Approximate values from a learned model for real and hypothetical materials (not simulated directly):

## Ti8ScN11 [P-1, #2]
ML-GGA-PBEsol results
room-temperature resistivity: 61 μΩ·cm

## BiAl2O5 [P4/mmm]
ML-GGA-PBEsol results
room-temperature resistivity: 30.6 μΩ·cm

## Fe15Ga2Ca3Si11 [R-3m, #166]
ML-r2SCAN meta-GGA results
room-temperature resistivity: 83 μΩ·cm

## Y2Si3Pd [Imma, #74]
ML-r2SCAN meta-GGA results
room-temperature resistivity: 41.4 μΩ·cm

## Mn12Al24AgPt2W3 [P-3m1]
ML-GGA-PBEsol results
room-temperature resistivity: 56 μΩ·cm

## Cu2Ir3 [R-3m, #166]
ML-r2SCAN meta-GGA results
room-temperature resistivity: 9.3 μΩ·cm

## Ni3Pr7 [P63mc, #186]
ML-r2SCAN meta-GGA results
room-temperature resistivity: 300 μΩ·cm

## Sr5NiZr [P4/mmm, #123]
ML-r2SCAN meta-GGA results
room-temperature resistivity: 62 μΩ·cm

## Ga3SiNi10Pt6 [P4/mmm]
ML-r2SCAN meta-GGA results
room-temperature resistivity: 20.0 μΩ·cm

## Al4ZnCu15 [P4/mmm, #123]
ML-r2SCAN meta-GGA results
room-temperature resistivity: 4.8 μΩ·cm

## AlPdGa6 [P4/mmm]
ML-r2SCAN meta-GGA results
room-temperature resistivity: 16.4 μΩ·cm

## RuBiGe3 [I4mm, #107]
ML-r2SCAN meta-GGA results
room-temperature resistivity: 40.4 μΩ·cm

## Fe3Ge4MoIr4Os4 [R3m, #160]
ML-r2SCAN meta-GGA results
room-temperature resistivity: 52 μΩ·cm

## ZrNbC2 [R-3m, #166]
ML-r2SCAN meta-GGA results
room-temperature resistivity: 20.6 μΩ·cm

## Ga2TaY [I4/mmm, #139]
ML-r2SCAN meta-GGA results
room-temperature resistivity: 35.1 μΩ·cm

## RuSn5NiCu2Ga5 [P-6m2, #187]
ML-r2SCAN meta-GGA results
room-temperature resistivity: 21.8 μΩ·cm

## Ga6Cr2O [P21/c]
ML-r2SCAN meta-GGA results
room-temperature resistivity: 97 μΩ·cm

## LaS4Ge12 [Im-3, #204]
ML-r2SCAN meta-GGA results
room-temperature resistivity: 135 μΩ·cm

## ScCu5 [P6/mmm]
ML-r2SCAN meta-GGA results
room-temperature resistivity: 9.6 μΩ·cm

## Ga2CuMg [P4/mmm, #123]
ML-r2SCAN meta-GGA results
room-temperature resistivity: 6.9 μΩ·cm

## Ni25Co8FeSb6 [I4/mmm, #139]
ML-r2SCAN meta-GGA results
room-temperature resistivity: 20.2 μΩ·cm

## Cu5La [P6/mmm, #191]
ML-r2SCAN meta-GGA results
room-temperature resistivity: 23.5 μΩ·cm

## ordered HfTe0.5Se0.5 [P4/mnc, #128]
ML-r2SCAN meta-GGA results
room-temperature resistivity: 69 μΩ·cm

## Au14MnMo [P4/mmm, #123]
ML-r2SCAN meta-GGA results
room-temperature resistivity: 16.7 μΩ·cm

## AlFe3Ge [R-3m, #166]
ML-GGA-PBEsol results
room-temperature resistivity: 76 μΩ·cm

## In4Mo3Hf6C6 [P-3m1, #164]
ML-GGA-PBEsol results
room-temperature resistivity: 27.1 μΩ·cm

## Rh3Te2 [Cmcm, #63]
ML-PBEsol with spin–orbit coupling results
room-temperature resistivity: 57 μΩ·cm

## Ag2TiGa [Fm-3m]
ML-GGA-PBEsol results
room-temperature resistivity: 32.8 μΩ·cm

## Al4RuFe3 [P4/mmm, #123]
ML-PBEsol with spin–orbit coupling results
room-temperature resistivity: 32.1 μΩ·cm

## Ag4Ca5Ge [P4/mmm, #123]
ML-r2SCAN meta-GGA results
room-temperature resistivity: 19.5 μΩ·cm

## MgGa14Au [Fdd2]
ML-r2SCAN meta-GGA results
room-temperature resistivity: 28.5 μΩ·cm

## V2N [Pbcn, #60]
ML-r2SCAN meta-GGA results
room-temperature resistivity: 40.8 μΩ·cm